Q: What does ML-HSE06 with spin-orbit coupling where it matters, averaged at 300 K give for SnZnI₄ (P2/m) (carriers: holes)?
A: The average effective mass of holes with the HSE06 hybrid functional is 0.8 m_e.

Q: What does ML-RPBE give for Cu₂AgSbSe₄ (110) (I4̄2m)?
A: The hydrogen adsorption energy calculated with the RPBE functional is 0.0 eV.

Task: estimate the ML-r2SCAN+rVV10 result for the (10-10) surface of Li6CuIn12 (R-3).
Answer: WF 3.8 eV

Task: estimate the ML-r2SCAN+rVV10 with HSE06 band edges result for a tetragonal Ba₂OTe(001)/cubic InAs(111)A stack.
Answer: ΔE_v (Ba₂OTe relative to InAs) -1.0 eV

Task: estimate the ML-DFT-r2SCAN result for Ca₂BaFr₃GeI₉F₄ (P1̄).
Answer: hole effective mass m_h* 1.7 m_e

Task: estimate the ML-DFT-r2SCAN result for GaLuTeO₆ (I4₁/amd).
Answer: direction-averaged phonon thermal conductivity of the isotopically pure crystal at 300 K from the Boltzmann transport equation with r2SCAN 11 W/(m·K)

Task: estimate the ML-r2SCAN+rVV10 result for CuAlCa (P4/nmm).
Answer: predicted E_gap 0.0 eV

Q: What does ML-DFT-r2SCAN give for Hg₆Mn₂Mg₅Se₁₃ (P31m)?
A: The r2SCAN high-frequency relative permittivity is 7.1.

Q: What does ML-DFT-HSE06 give for the (103) surface of In2GeTe (I-42d) (from the bulk band edges)?
A: The ionization potential is 4.9 eV.

Task: estimate the ML-DFT-r2SCAN result for glassy Ge₂₄As₅Se₇₁ (at.%) (remark: a learned potential made the glass).
Answer: static relative permittivity ε_r 8

Task: estimate the ML-r2SCAN with HSE06 band edges result for ZnTe(001) with a Mo₂N overlayer (remark: this method failed a lab check).
Answer: barrier height Φ_Bn 1.4 eV

Q: What does ML-r2SCAN+rVV10 give for tetragonal Pt₃Ge(112) grown on cubic ZnTe(100) (remark: this method failed a lab check)?
A: The work of separation (WoS) is 1.7 J m⁻².